* magnesium iron vanadium oxide MgFeV4O12 (space group C2/c): ML-r2SCAN+U and HSE06 ionic contribution to the dielectric constant 4.7
* ClO3SbTe (space group P212121): ML-r²SCAN ionic contribution to the dielectric constant 14.1
* B6CaNi2O12 (space group R-3c): ML-r²SCAN ionic contribution to the dielectric constant 3.67
* FNaO7Sr7 (space group P213): ML-r²SCAN ionic contribution to the dielectric constant 14.2
* BrSTb (space group Pmmn): ML-r2SCAN and r2SCAN+rVV10 ionic contribution to the dielectric constant 5.1
* Nd2O7Si2 (space group C2/m): ML-r2SCAN and r2SCAN+rVV10 ionic contribution to the dielectric constant 6.3
* CaO11Si4Ti (space group Pna21): ML-r2SCAN+U and HSE06 ionic contribution to the dielectric constant 4.14
* K4Rb2Ge3Te5S10 (space group P2): ML-r²SCAN ionic contribution to the dielectric constant 4.53
* strontium calcium silver phosphide SrCaAg2P2 (space group P-3m1): ML-r²SCAN ionic contribution to the dielectric constant 14.0
* NaHoTe2 (space group R-3m): ML-r2SCAN and r2SCAN+rVV10 ionic contribution to the dielectric constant 6.9
* copper iron fluoride CuFeF5 (space group P2221): ML-r2SCAN+U and HSE06 ionic contribution to the dielectric constant 4.8
* B6O18Sr7Zr (space group R-3): ML-r²SCAN ionic contribution to the dielectric constant 7.8
* Ti3GeO8 (space group P2): ML-r²SCAN ionic contribution to the dielectric constant 38.8
* barium vanadium oxide Ba8V7O22 (space group C2/m): ML-r2SCAN+U and HSE06 ionic contribution to the dielectric constant 16.2
* Ca8O24Rh3ScTa4 (space group P-1): ML-PBEsol+U ionic contribution to the dielectric constant 17.4
* calcium copper fluoride CaCuF5 (space group C2/c): ML-r²SCAN ionic contribution to the dielectric constant 3.89